According to ML-r²SCAN, a (100)-oriented BaPdF₄ surface (I4/mcm, tetragonal) has an ionization potential (IP) of 6.21 eV.